Estimates for ideal, clean interfaces

We ran ML-r²SCAN+rVV10 on a film of In(101) on SrMoO4(112) (scheelite structure) (remark: this method failed a lab check: a work of adhesion's change between two substrates) and found that its work of interfacial separation per unit area is 0.48 J/m^2.
We ran ML-r²SCAN+rVV10 on a film of Tl(0001) on CaMoO4(001) (scheelite structure) (remark: this method failed a lab check: a work of adhesion's change between two substrates) and found that its work of interfacial separation per unit area is 0.4 J/m^2.
We ran ML-r²SCAN+rVV10 on the cubic NdMg2(111)/tetragonal In(001) interface and found that its interface separation energy is 1.89 J/m^2.
We ran ML-r²SCAN+rVV10 on P-6m2 WC(10-10) on P4/nmm BaHCl(101) (remark: this method failed a lab check: work of separation) and found that its interface separation energy is 0.9 J/m^2.